Surrogate-model predictions

compound  method  remark  work of separation [J/m2]
Pm-3m HoHg(111) on F-43m TbNiSb(100)  ML-estimated r2SCAN+rVV10  this method failed a lab check: work of separation  2.42
cubic SrTl(110)/tetragonal BaAu₂O₄(110) junction  ML-estimated r2SCAN+rVV10  this method failed a lab check: work of separation  2.93
α-MoGe₂(100)/cubic YZn(100) junction  ML-estimated r2SCAN+rVV10  -  3.38
hexagonal Zr₃Al₃C₅(0001)/rock-salt ThSe(100) junction  ML-estimated r2SCAN+rVV10  -  1.72
hexagonal Mg(0001)/cubic SrTiO₃(110) junction  ML-estimated r2SCAN+rVV10  this method failed a lab check: work of separation  1.18
tetragonal Zr₃Ge(100)/tetragonal NbPd₃(001) junction  ML-estimated r2SCAN+rVV10  -  4.03
tetragonal Pt₃Ge(101)/trigonal SiO₂(101̄0) junction  ML-estimated r2SCAN+rVV10  this method failed a lab check: work of separation  2.11
Fm-3m NiSi2(111) on I4/mcm Zr2Ni(110)  ML-estimated r2SCAN+rVV10  -  3.79